Surrogate-model predictions

surrogate HSE06 gives a complex of Fe substituting for Si and a Ge_Si substitution in α-quartz SiO2 (P3221) a binding energy of the complex formed via Fe_Si(+1) + Ge_Si(0) → Fe_Si–Ge_Si(+1) of 0.03 eV.
ML-estimated HSE06 gives substitutional Zn on the In site directly beside one Br atom in place of a host O atom in bixbyite In2O3 a binding energy associated with Br_O(+2) + Zn_In(+1) → Br_O–Zn_In(+3) of 1.37 eV.